Crystal  Space group  System  Functional  Remark  Result
PbIn2O4  Fd-3m  -  ML-DFT (r2SCAN)  -  static dielectric constant 15.4
Ru2K4OCl10  I4/mmm  -  ML-r2SCAN+rVV10  -  electron effective mass 18.6 electron masses
Fe4MnHf2B6  Fddd  -  ML-DFT (r2SCAN)  -  bulk modulus 219 GPa
ZrMn2CaO6  R3  -  ML-r2SCAN+U  -  estimated band gap 0.64 eV
melt-quenched amorphous Hf–Ta–Zr–Al–O (20 at.% Hf, 7.8 at.% Ta, 2.9 at.% Zr, 1.6 at.% Al and 67.7 at.% O)  -  -  ML-r2SCAN with HSE06's shift  a learned potential made the glass; this method failed a lab check  estimated Tauc gap 4.96 eV
Sc5LiSe8  F-43m  -  ML-r2SCAN+rVV10  -  bulk modulus 60 GPa
TaCr2 on an AlGaSb2(110) substrate  -  -  ML-r2SCAN with HSE06 band edges  this method failed a lab check  electron barrier 0.40 eV
melt-quenched amorphous B–Ta–O (17.8 at.% B, 15.8 at.% Ta and 66.3 at.% O)  -  -  ML-r2SCAN+rVV10  a learned potential made the glass  formation energy -2.76 eV/atom
AmMnOTe2  C2/m  (001) face  ML-DFT (r2SCAN)  -  work function 5.10 eV
melt-quenched amorphous SbTeSe (atomic ratio Sb:Te:Se = 17:54:29)  -  -  ML-r2SCAN with HSE06's shift  a learned potential made the glass; this method failed a lab check  estimated Tauc gap 0.65 eV
HgMg2Te3  Pnnm  -  ML-G0W0 with spin-orbit coupling  -  estimated band gap 2.26 eV
Al0.9375Ga0.0625As0.6875P0.3125/GaP0.5625As0.4375 interface on GaAs(110)  -  -  ML-HSE06 + SOC  this method failed a lab check  hole barrier from the first layer into the second -0.47 eV